ML estimates for possibly hypothetical materials (not first-principles results).

crystal & space group & system & method & remark & result \\
\hline
rhombohedral ordered ZnSe$_{0.25}$S$_{0.75}$ & R3m & nitrogen at the selenium position (N$_{\mathrm{Se}}$) & ML-r²SCAN with HSE06 band edges & further charges may be stable & transition level above valence band (0/-1) 0.1 eV \\
6H-SiC(000$\bar{1}$) with a ScIn$_{3}$ overlayer & - & - & ML-r²SCAN with HSE06 band edges & this method failed a lab check & electron barrier 1.5 eV \\
ZrB2 on CdZnTe2(001) & - & - & ML-r²SCAN with HSE06 band edges & this method failed a lab check & electron barrier 0.7 eV \\
tetragonal Bi$_{2}$ZrMg & P4/mmm & - & ML-r²SCAN+rVV10 & - & bulk modulus 70 GPa \\
monoclinic TaCaSiO$_{4}$N & C2/c & neutral missing oxygen atom (v$_{\mathrm{O}}$), O-rich & ML-hybrid DFT (HSE06) & - & defect formation energy 5.9 eV \\
amorphous La64Zr18Ti13Si5 oxide & - & - & ML-r²SCAN+rVV10 & a learned potential made the glass & Young's modulus 91 GPa \\
solid solution of molybdenum in rhodium at a temperature of 750 K & - & - & ML-DFT (r2SCAN) & - & free energy of segregation to grain boundaries -0.2 eV \\
melt-quenched amorphous Fe$_{0.8}$B$_{0.13}$C$_{0.04}$Si$_{0.03}$ & - & - & ML-DFT (r2SCAN) & a learned potential made the glass & formation energy 0.1 eV/atom \\
Nb10B3As9Rh16C14 & Cm & (010) surface & an ML model of the study of adsorption in HSE06+D4 (starting from r²SCAN's structures) & - & adsorption energy of H by HSE06+D4 -0.8 eV \\
amorphous Ga50Sn21Si20Ge9 oxide & - & - & ML-DFT (r2SCAN) & a learned potential made the glass & static dielectric constant 10 \\
orthorhombic Pd$_{3}$Li$_{2}$O$_{4}$ & Immm & - & ML-DFT (r2SCAN) & - & shear modulus 42 GPa \\
ScHfTaO6 & P42nm & (110) surface & ML-DFT (r2SCAN) & - & surface energy 1.2 J/m2 \\
amorphous Ge16In41Se25Te18 & - & - & ML-DFT (r2SCAN) & a learned potential made the glass & static dielectric constant 27 \\
Sm2O2(CN2) & P-3m1 & (0001) surface, from the bulk band edges & ML-hybrid DFT (HSE06) & 4f levels left out & ionization energy 6.6 eV \\
tetragonal MgAg$_{2}$GeTe$_{4}$ & I$\bar{4}$2m & hydrogen interstitial (H$_{\mathrm{i}}$) & ML-hybrid DFT (HSE06) & further charges may be stable & transition level above valence band (+1/0) 0.7 eV \\
cubic Mn & Fm$\bar{3}$m & Al as a dilute alloying solute & ML-DFT (r2SCAN) & - & heat of solution from its element -0.8 eV \\
hexagonal Ag$_{3}$IrTi$_{2}$(10$\bar{1}$0) surface & P6$_{3}$/mmc & - & ML-DFT (r2SCAN) & - & work function 4.1 eV \\
trigonal In$_{2}$CuRh$_{2}$Ti & P$\bar{3}$m1 & - & ML-hybrid DFT (HSE06) & - & estimated band gap 0.0 eV \\
hexagonal GaBa$_{3}$N$_{3}$ & P6$_{3}$/m & at 300 K & ML-DFT (r2SCAN) & - & isotopically pure lattice thermal conductivity 2.3 W/(m K) \\
CaAu2GeO4 & I222 & - & ML-hybrid DFT (HSE06) & - & electronic permittivity 4.5 \\
triclinic C$_{18}$H$_{30}$O$_{2}$ & P$\bar{1}$ & - & ML-hybrid DFT (HSE06) & - & estimated band gap 4.9 eV \\
tetragonal MoLa$_{5}$Ge$_{2}$ & I4/mcm & - & ML-DFT (r2SCAN) & - & energy of formation -0.4 eV/atom \\
1L-BiOI on a NiTe$_{2}$ electrode & - & - & ML-r²SCAN+rVV10 & - & unrelaxed work of separation 0.2 J/m² \\
Fm-3m ZrO2(110) on R-3m RbHoO2(10-14), fit 2 & - & - & ML-r²SCAN+rVV10 & this method failed a lab check & work of separation 1.5 J/m² \\